Surrogate-model predictions

Formula, System, Functional, Migration energy [eV]
HfO2, "interstitially diffusing Co in the +1 charge state, polar orthorhombic", surrogate HSE06, 1.97